Machine-learning estimates, not calculations

Task: estimate the ML-predicted r2SCAN+rVV10 result for P63/mmc Ru(10-10) on Pa-3 CuS2(110).
Answer: work of separation 3.43 J/m²

Q: What does ML-predicted r2SCAN+rVV10 give for Pm-3m ScPd3(110) on Pnma HfSi(001)?
A: The work of separation is 3.52 J/m².